{"compound": "Ag2ZnGeS4", "space_group": "I-42m", "system": "(211) surface, from the bulk band edges", "method": "ML-r2SCAN meta-GGA", "ionisation energy [eV]": 5.90}
{"compound": "Ba2Ge", "space_group": "Pnma, orthorhombic", "system": "(001) surface plane, from the bulk band edges", "method": "ML-HSE06 hybrid DFT", "ionisation energy [eV]": 2.02}
{"compound": "IrSrBa2O6", "space_group": "C2/m, monoclinic", "system": "(001) surface plane, from the bulk band edges", "method": "ML-r2SCAN meta-GGA", "ionisation energy [eV]": 2.36}
{"compound": "strontium titanate", "space_group": "P63/mmc, hexagonal", "system": "(10-12) surface plane, from the bulk band edges", "method": "ML-HSE06 hybrid DFT", "ionisation energy [eV]": 6.76}
{"compound": "InPbO4", "space_group": "P-3m1", "system": "(10-12) surface, from the bulk band edges", "method": "ML-HSE06 hybrid DFT", "ionisation energy [eV]": 8.01}
{"compound": "GaAg2BTe4", "space_group": "I-4, tetragonal", "system": "(100) surface plane, from the bulk band edges", "method": "ML-HSE06 hybrid DFT", "ionisation energy [eV]": 5.28}
{"compound": "ZnBa2O2Cl2", "space_group": "Cmce, orthorhombic", "system": "(100) surface plane, from the bulk band edges", "method": "ML-r2SCAN meta-GGA", "ionisation energy [eV]": 5.11}
{"compound": "Bi2MgCa2", "space_group": "Cmc21, orthorhombic", "system": "(100) surface plane, from the bulk band edges", "method": "ML-HSE06 hybrid DFT", "ionisation energy [eV]": 3.92}
{"compound": "Cu3Nb7La2O25", "space_group": "P-6c2, hexagonal", "system": "(0001) surface plane, from the bulk band edges", "method": "ML-r2SCAN meta-GGA", "ionisation energy [eV]": 7.52}
{"compound": "Ga2AlP3", "space_group": "I-4m2", "system": "(116) surface, from the bulk band edges", "method": "ML-r2SCAN meta-GGA", "ionisation energy [eV]": 5.65}
{"compound": "ZnCuGeO4", "space_group": "P4122, tetragonal", "system": "(210) surface plane, from the bulk band edges", "method": "ML-HSE06 hybrid DFT", "ionisation energy [eV]": 7.48}
{"compound": "sodium selenite", "space_group": "P21/c, monoclinic", "system": "(100) surface plane, from the bulk band edges", "method": "ML-HSE06 hybrid DFT", "ionisation energy [eV]": 6.07}
{"compound": "Ga6SiMo3CO22", "space_group": "P21/c, monoclinic", "system": "(100) surface plane, from the bulk band edges", "method": "ML-HSE06 hybrid DFT", "ionisation energy [eV]": 9.28}
{"compound": "cadmium selenide", "space_group": "P63mc, hexagonal", "system": "(11-20) surface plane, from the bulk band edges", "method": "ML-HSE06 hybrid DFT", "ionisation energy [eV]": 6.27}
{"compound": "Ag2KF3", "space_group": "Cmc21, orthorhombic", "system": "(110) surface plane, from the bulk band edges", "method": "ML-HSE06 hybrid DFT", "ionisation energy [eV]": 6.09}
{"compound": "Sr3Ca3VNiO12", "space_group": "R3", "system": "(01-15) surface, from the bulk band edges", "method": "ML-r2SCAN meta-GGA", "ionisation energy [eV]": 5.74}
{"compound": "RuSr4O6", "space_group": "R-3c, rhombohedral", "system": "(11-20) surface plane, from the bulk band edges", "method": "ML-r2SCAN meta-GGA", "ionisation energy [eV]": 2.28}
{"compound": "potassium hydrosulfide", "space_group": "I4/m, tetragonal", "system": "(211) surface plane, from the bulk band edges", "method": "ML-r2SCAN+rVV10", "ionisation energy [eV]": 4.87}
{"compound": "Ga2Te3", "space_group": "Imm2", "system": "(010) surface, from the bulk band edges", "method": "ML-r2SCAN+rVV10", "ionisation energy [eV]": 4.96}
{"compound": "tin selenide", "space_group": "P212121, orthorhombic", "system": "(001) surface plane, from the bulk band edges", "method": "ML-HSE06 hybrid DFT", "ionisation energy [eV]": 5.01}
{"compound": "HfY6SrN8", "space_group": "Fm-3m, cubic", "system": "(100) surface plane, from the bulk band edges", "method": "ML-r2SCAN meta-GGA", "ionisation energy [eV]": 3.26}
{"compound": "Co2TeS3Cl2", "space_group": "Pnma, orthorhombic", "system": "(101) surface plane, from the bulk band edges", "method": "ML-r2SCAN+U", "ionisation energy [eV]": 6.18}
{"compound": "PbBiInO4", "space_group": "P21, monoclinic", "system": "(001) surface plane, from the bulk band edges", "method": "ML-r2SCAN+rVV10", "ionisation energy [eV]": 5.20}
{"compound": "K5SbS4", "space_group": "Cmc21, orthorhombic", "system": "(100) surface plane, from the bulk band edges", "method": "ML-r2SCAN meta-GGA", "ionisation energy [eV]": 3.59}
{"compound": "AlNaCs2P2", "space_group": "Ibam, orthorhombic", "system": "(010) surface plane, from the bulk band edges", "method": "ML-HSE06 hybrid DFT", "ionisation energy [eV]": 1.80}
{"compound": "CdPrSbO", "space_group": "P4/nmm, tetragonal", "system": "(001) surface plane, from the bulk band edges", "method": "ML-r2SCAN meta-GGA", "remark": "4f levels left out", "ionisation energy [eV]": 4.53}
{"compound": "Cr11K3S18", "space_group": "C2/m, monoclinic", "system": "(20-1) surface plane, from the bulk band edges", "method": "ML-r2SCAN meta-GGA", "ionisation energy [eV]": 4.24}
{"compound": "YIn2Si2N5", "space_group": "C2", "system": "(22-1) surface, from the bulk band edges", "method": "ML-r2SCAN meta-GGA", "ionisation energy [eV]": 4.61}
{"compound": "Zn4CaO5", "space_group": "I-4m2, tetragonal", "system": "(100) surface plane, from the bulk band edges", "method": "ML-HSE06 hybrid DFT", "ionisation energy [eV]": 6.05}
{"compound": "NbInNiO5", "space_group": "C2/c, monoclinic", "system": "(100) surface plane, from the bulk band edges", "method": "ML-r2SCAN meta-GGA", "ionisation energy [eV]": 6.53}
{"compound": "C14H30MnN2O16", "space_group": "P-1, triclinic", "system": "(100) surface plane, from the bulk band edges", "method": "ML-HSE06 hybrid DFT", "ionisation energy [eV]": 5.83}
{"compound": "gallium arsenate", "space_group": "Pna21, orthorhombic", "system": "(110) surface plane, from the bulk band edges", "method": "ML-HSE06 hybrid DFT", "ionisation energy [eV]": 10.40}